A fitted model's guesses for possibly hypothetical materials (not calculations)

When Na4Ni12Ag3Rh3F40 (space group Cmmm) is calculated with ML-r2SCAN+U shifted to the HSE06 gap, the Abbe value is 38.9.
When MgPu(PO4)2 (space group C2/m) is calculated with ML-r2SCAN shifted to the HSE06 gap, the Abbe value is 26.7.